Q: What does ML-r²SCAN+rVV10 give for Rb2Zr(N2O4)3·2H2O in C2/c, No. 15?
A: The electron band mass is 13.5 m_0.

Q: What does ML-r²SCAN+U give for K4Ti4OBr12 in C2/m?
A: The electron band mass is 17.0 m_0.

Task: estimate the ML-r²SCAN result for BaMnH9 in P63/mmc.
Answer: electron band mass 1.33 m_0

Q: What does ML-HSE06 with spin-orbit coupling where it matters, over all directions give for Ga8Sc12K5N15O10 in P-4m2, No. 115 (carriers: electrons)?
A: The electron band mass is 0.58 m_0.

Q: What does ML-r²SCAN+rVV10 give for Au3In15MnI12Cl2 in C2/m, No. 12?
A: The electron band mass is 0.44 m_0.

Q: What does ML-r²SCAN give for Y2Te2O7 in C2/m?
A: The electron band mass is 1.14 m_0.

Task: estimate the ML-r²SCAN+rVV10 result for Ge14H18O6 in P-1, No. 2.
Answer: electron band mass 1.08 m_0

Q: What does ML-r²SCAN give for Sr2NbWO6 in Fm-3m?
A: The electron band mass is 0.66 m_0.

Task: estimate the ML-r²SCAN+rVV10 result for C20H13BrO3 in P-1, No. 2.
Answer: electron band mass 7.5 m_0

Q: What does ML-r²SCAN give for MoZnMg2O6 in R3, No. 146?
A: The electron band mass is 2.59 m_0.

Q: What does ML-r²SCAN+U give for CuTl2AsO4 in P21, No. 4?
A: The electron band mass is 0.77 m_0.

Task: estimate the ML-r²SCAN result for InMgAgSe3 in Cm, No. 8.
Answer: electron band mass 0.134 m_0